# Estimates from a network trained on simulations for known or invented materials (not calculations)

formula & space group & system & method & remark & result \\
\hline
Mg$_2$CdZnS$_4$ & I$\bar{4}$2m & missing S atom, growth conditions giving the lowest defect formation energy & ML-r²SCAN+rVV10 with HSE06 band edges & further charges may be stable & formation energy with Fermi level in mid gap 2.1 eV \\
Be2Te7Cl6 & Pnnm & interstitial H, in the growth that favours it most & ML-r²SCAN+rVV10 with HSE06 band edges & further charges may be stable & formation energy with Fermi level in mid gap 1.3 eV \\
BaTl$_2$Se$_4$ & Cccm & missing Se atom, growth conditions giving the lowest defect formation energy & ML-r²SCAN+rVV10 with HSE06 band edges & further charges may be stable & formation energy with Fermi level in mid gap 1.0 eV \\
BaGeSiS4 & P21/m & Al on Ge's site, in the growth that favours it most & ML-r²SCAN+rVV10 with HSE06 band edges & further charges may be stable & formation energy with Fermi level in mid gap 1.5 eV \\
MgCd$_3$S$_4$ & P$\bar{4}$3m & substitutional In on the Cd site, growth conditions giving the lowest defect formation energy & ML-r²SCAN+rVV10 with HSE06 band edges & further charges may be stable & formation energy with Fermi level in mid gap -0.5 eV \\
Ca$_5$VP$_4$ & P1 & substitutional Mn on the vanadium site, growth conditions giving the lowest defect formation energy & ML-r²SCAN+rVV10 with HSE06 band edges & further charges may be stable & formation energy with Fermi level in mid gap 0.2 eV \\
MgGa$_4$As$_4$S & P1 & missing Mg atom, growth conditions giving the lowest defect formation energy & ML-r²SCAN with HSE06 band edges & further charges may be stable & formation energy with Fermi level in mid gap 1.2 eV \\
GaAl$_2$N$_3$ & Cm & substitutional Te on the N site, growth conditions giving the lowest defect formation energy & ML-r²SCAN with HSE06 band edges & further charges may be stable & formation energy with Fermi level in mid gap 4.5 eV \\
Sr$_2$SnO$_4$ (strontium orthostannate) & I4/mmm & interstitial H atom, growth conditions giving the lowest defect formation energy & ML-r²SCAN with HSE06 band edges & further charges may be stable & formation energy with Fermi level in mid gap 0.5 eV \\
CaCN$_2$ (calcium cyanamide) & R$\bar{3}$m & substitutional S on the N site, growth conditions giving the lowest defect formation energy & ML-r²SCAN with HSE06 band edges & further charges may be stable & formation energy with Fermi level in mid gap 4.2 eV \\
HgBeS$_2$ & Pna2$_1$ & missing Hg atom, growth conditions giving the lowest defect formation energy & ML-r²SCAN with HSE06 band edges & further charges may be stable & formation energy with Fermi level in mid gap 1.1 eV \\
Ag$_2$ZnSiSe$_2$Mn$_2$ & C2 & substitutional Tm on the Ag site & an ML model of the study of a defect (r²SCAN, against HSE06's band edges) & further charges may be stable & defect's formation energy in mid-gap, under the growth that favours it 2.4 eV \\
Ca$_4$TeS$_3$ & P$\bar{4}$3m & substitutional F on the Te site, growth conditions giving the lowest defect formation energy & ML-r²SCAN+rVV10 with HSE06 band edges & further charges may be stable & formation energy with Fermi level in mid gap 0.7 eV \\
Na$_2$HgO$_2$ & I4/mmm & substitutional F on the O site, growth conditions giving the lowest defect formation energy & ML-r²SCAN with HSE06 band edges & further charges may be stable & formation energy with Fermi level in mid gap 1.4 eV \\
AuSiAs & C2 & missing Au atom, growth conditions giving the lowest defect formation energy & ML-r²SCAN with HSE06 band edges & further charges may be stable & formation energy with Fermi level in mid gap 2.3 eV \\
Ga$_2$SiSe & I$\bar{4}$2d & substitutional F on the Se site, growth conditions giving the lowest defect formation energy & ML-r²SCAN with HSE06 band edges & further charges may be stable & formation energy with Fermi level in mid gap 2.0 eV \\
La$_4$Zr$_3$O$_{12}$ & P1 & substitutional N on the O site, growth conditions giving the lowest defect formation energy & ML-r²SCAN with HSE06 band edges & further charges may be stable & formation energy with Fermi level in mid gap 1.1 eV \\
In$_2$TiO$_5$ (indium titanate) & Pnma & substitutional Mg on the In site, growth conditions giving the lowest defect formation energy & ML-r²SCAN with HSE06 band edges & further charges may be stable & formation energy with Fermi level in mid gap 1.2 eV \\
Li8Te2SeS & I4/mmm & Se vacancy, in the growth that favours it most & ML-r²SCAN+rVV10 with HSE06 band edges & further charges may be stable & formation energy with Fermi level in mid gap 0.6 eV \\
In7AlO12 & P-1 & Al vacancy, in the growth that favours it most & ML-r²SCAN with HSE06 band edges & further charges may be stable & formation energy with Fermi level in mid gap 6.1 eV \\
K$_3$Y$_2$PuSe$_6$ & C2/m & substitutional Ba on the K site, growth conditions giving the lowest defect formation energy & ML-r²SCAN with HSE06 band edges & further charges may be stable & formation energy with Fermi level in mid gap -0.2 eV \\
MgSe (magnesium selenide) & P6$_3$mc & substitutional F on the Se site, growth conditions giving the lowest defect formation energy & ML-r²SCAN+rVV10 with HSE06 band edges & further charges may be stable & formation energy with Fermi level in mid gap 1.0 eV \\
BaZnP2O7 & P-1 & F on O's site, in the growth that favours it most & ML-r²SCAN with HSE06 band edges & further charges may be stable & formation energy with Fermi level in mid gap 0.7 eV \\
CaC2O4 & Pmna & F on O's site, in the growth that favours it most & ML-r²SCAN with HSE06 band edges & further charges may be stable & formation energy with Fermi level in mid gap 2.0 eV \\